Surrogate-model predictions

{"compound": "Ta2Se(001) on Ba2ZnAs2(010)", "method": "ML-r2SCAN+rVV10", "remark": "this method failed a lab check: work of separation", "work of separation [J/m²]": 0.58}
{"compound": "P63/mmc AuSn(10-11) on Immm V3B4(001)", "method": "ML-r2SCAN+rVV10", "work of separation [J/m²]": 3.05}